Machine-learning estimates for materials that may not exist:

Compound, Space group, Case, Functional, Remark, Result
TaW3Ir4, Pmm2, -, ML-r2SCAN, -, estimated electronic band gap 0.00 eV
a-Y₅₄Co₂₆Si₁₁P₉ (at.%), -, -, ML-r2SCAN, a learned potential made the glass, per-atom formation energy -0.39 eV per atom
ZrSc₂O₅(101) surface, "Pnma, no. 62", -, ML-r2SCAN+U, -, E_surf 1.02 J/m2
Y₄BaTe₆(130) surface, "Cmcm, no. 63", -, ML-r2SCAN+rVV10, -, E_surf 0.53 J/m2
Ni₄Nb₅Si₄, "I4/m, no. 87", "(Ni_Si + Si_Ni) defect complex, charge: 0", ML-r2SCAN, -, formation energy of a close antisite pair 2.06 eV
Ga₂Ru₃MnMoIr, "Cmme, no. 67", -, ML-PBEsol, -, shear modulus G 121 GPa
amorphous Si65W35 oxynitride with 56% N, -, -, ML-r2SCAN with HSE06's shift, a learned potential made the glass; this method failed a lab check, estimated Tauc gap 3.35 eV
glassy Y₃₆As₂₁Se₄₃ (at.%), -, -, ML-r2SCAN+rVV10, a learned potential made the glass, Young's modulus (Y) 48.8 GPa
PbTiO3/LaScO3 on LaInO3(001), -, -, an ML model of a dielectric-dependent hybrid + SOC, this method failed a lab check, conduction-band offset (LaScO₃ minus PbTiO₃) 2.77 eV
Mn₂Ho₂C₃(31-1) surface, "C2/m, no. 12", -, an ML model of the study of adsorption in HSE06+D4 (starting from r2SCAN's structures), -, HSE06-D4 Ead of H -1.08 eV
tetragonal FePt(100)/orthorhombic LaYO₃(100), -, -, ML-r2SCAN+rVV10 with HSE06 band edges, this method failed a lab check, n-SBH 2.69 eV
YSbSe₃, "P2₁/m, no. 11", Zn_{Y}, ML-HSE06, further charges may be stable, (0/1-) acceptor level above the valence band 0.03 eV
Cd₃Sn/amorphous HfO₂, -, -, ML-r2SCAN, a learned potential made the glass; this method failed a lab check, effective work function 3.99 eV
WZr₂N₂, "I4/mmm, no. 139", "neutral V_{N}, nitrogen-rich environment", ML-r2SCAN, -, E_form 3.42 eV
PrTeBr(110) surface, "P4/nmm, no. 129", from the bulk band edges, ML-r2SCAN+rVV10, 4f levels left out, ionization potential (IP) 5.09 eV
Er₂CuPo₂O₁₄Te₂, "P4₂/nnm, no. 134", -, ML-r2SCAN and HSE06, -, εs 16.0